Calculated results with some random noise added

According to approximate HSE, the Sc_Hf–Sc_Hf pair in baddeleyite-type hafnia (remark: the host may rearrange around Sc_Hf–Sc_Hf(+2); the host may rearrange around Sc_Hf–Sc_Hf(+1)) has a charge-state transition level (2+/1+) referenced to the VBM of 0.4 eV.
At the approximate HSE level, the Li_Ga–Li_i pair in monoclinic gallium(III) oxide shows a charge-state transition level (1+/0) referenced to the VBM of 0.76 eV.
According to approximate HSE, the C_Ga–F_N pair in gallium nitride (GaN) (remark: the host may rearrange around C_Ga–F_N(-1); at or just beyond a band edge in HSE06) has a charge-state transition level (0/1-) referenced to the VBM of 2.84 eV.
According to approximate HSE, the Hf_Si–V_O pair in alpha-quartz silica (remark: Hf_Si–v_O(+2) may not be converged) has a charge-state transition level (2+/0) referenced to the VBM of 3.4 eV.
According to approximate HSE, the N_O–Y_Zr pair in zircon-type ZrSiO4 (remark: the host may rearrange around N_O–Y_Zr(+1)) has a charge-state transition level (1+/0) referenced to the VBM of 1.67 eV.
At the approximate HSE level, the Ga_Al–V_Al pair in sapphire (aluminum oxide) (remark: Ga_Al–v_Al can rearrange into a lower defect) shows a charge-state transition level (1-/2-) referenced to the VBM of 2.2 eV.
According to approximate HSE, the Sc_Hf–Sr_Hf pair in ordered Hf0.5Zr0.5O2 in Pc (ordered mixed crystal) has a charge-state transition level (0/1-) referenced to the VBM of 0.69 eV.
According to approximate HSE, the Ga_Cd–V_Te pair in cadmium telluride (CdTe) has a charge-state transition level (3+/1+) referenced to the VBM of 0.2 eV.